Estimates, from a fitted model

Columns: ML-estimated mean atomic volume [Å³]; ML-estimated highest phonon frequency [meV]
Rb₂VNaS₄, 29 60.6
NaAg₃Te₂, 25 21.2
Na2Zr3OF12, 12.4 78.8
GaH₄NF₄, 8.7 308
KSr₃TiO₆, 15.3 88.3
NaSmP₂H₂CO₇, 11.9 272
InGaCu3O6, 11.2 83.7
InCl₃, 27 38.3
ErPrW₂O₉, 13.4 114
SrAg₂GeSe₄, 25 34.1
Rb₄Li₃YbFe₂F₁₆, 14.5 72.6
ZnTe₂Cl, 29 29.9
SmFe3S12B4, 17.6 107
Cs₂N₂O₅S, 19.3 200
Dy3Ga2Co7, 15.3 36.9
Ce6H6BrN2O4, 14.8 173